The numbers that follow are not calculations or measurements: all are machine-learned estimates of what the specified method would give. Some random noise has been added.

System: the Mn interstitial in the interfacial region of TaB2 (AlB2 type)/SiGe(110) (remark: an idealized interface); functional: ML-predicted r2SCAN meta-GGA; interface segregation energy (referenced to the dopant inside the semiconductor, negative if the best interface site attracts it): -2.2 eV.
Based on ML-predicted r2SCAN+rVV10, the interfacial work of separation for Sn(100) on CoSi2(111) (fluorite structure) with 4.9e14 atoms/cm² of F between them (remark: this method has passed no lab check, and failed one on pairs that react) is estimated at 1.0 J m-2.
The ML-predicted r2SCAN+rVV10 prediction for the relaxed film-substrate work of separation of S-ended Ti2SC(0001) (211 MAX structure) coated with Sb(0001), with H at an areal density of 9.4 nm^-2 at the boundary (remark: this method has passed no lab check, and failed one on pairs that react) is about 0.30 J m-2.
The short answer is that the ML-predicted HSE06 hybrid DFT total cluster binding energy for the vacancy-centred Mg4V cluster in diamond cubic silicon (remark: all defects neutral) is about 5.5 eV.
Evaluating the segregation energy per atom (most stable interface position minus a position inside the semiconductor) for a substitutional Sn atom at the interface between YGa2 and Si(001) (remark: an idealized interface) with ML-predicted r2SCAN meta-GGA gives -0.48 eV.
For a single Co interstitial at the boundary between Ge(110) and a film of NiAl (remark: an idealized interface), the segregation energy at the ML-predicted r2SCAN meta-GGA level of theory is about -1.9 eV.
Our ML-predicted HSE06 hybrid DFT estimate of the complex binding energy (energy released on pairing) for neutral pair from neutral constituents for the Cr_{Si}-N_{i} associate in zincblende Si0.5Ge0.5 (F-43m, long-range-ordered alloy) is 2.1 eV.
Within the ML-predicted HSE06 hybrid DFT approximation, the pairing energy (energy released on pairing) for neutral pair from neutral constituents for Hf on Ge's site next to W on Ge's site in diamond-cubic Ge (Fd-3m) takes the value about 1.52 eV.
The ML-predicted r2SCAN meta-GGA functional places the segregation energy for N on a host lattice site sitting between the CaSi film and the Ge(001) surface (remark: an idealized interface) at about -4.1 eV.
In this work, the pairing energy (positive if bound) for neutral defects for the complex formed by an interstitial Cu atom and an interstitial S atom in silicon-I at the ML-predicted HSE06 hybrid DFT level is about 0.77 eV.
As for a single Sc interstitial sitting between the La (fcc) film and the Ge(111) surface (remark: an idealized interface), the interface segregation energy (lowest-energy interface site minus semiconductor bulk site) with ML-predicted r2SCAN meta-GGA comes out at -4.0 eV.
According to ML-predicted HSE06 hybrid DFT, the interstitial-to-cluster binding energy for diamond cubic Si (Fd-3m) containing an extra Sc atom between lattice sites attached to a vacancy whose nearest neighbours include one Se (remark: all defects neutral) equals about 3.13 eV.
Note that the ML-predicted r2SCAN meta-GGA interfacial segregation energy for amorphous AlN0.14O1.29 on Si(001) with the vanadium interstitial at the interface (remark: an idealized interface; a learned potential made the glass) is -0.1 eV.
